Surrogate-model predictions

Task: estimate the ML-estimated HSE06 result for the nearest-neighbour pair of an extra O atom between lattice sites and the Lu-on-Hf substitution in polar orthorhombic HfO2.
Answer: pair binding energy for a Fermi level at the conduction band's bottom 0.07 eV